At the ML-r2SCAN on a learned potential's paths level, O vacancy diffusion in Ga3YO6 (Ia-3) (ion charge: -2, path: the easiest) shows a migration energy barrier of 0.75 eV.
At the ML-r2SCAN+rVV10 level, K2HgGeTe4 (110) (I-42m) shows an ionisation energy of 3.44 eV.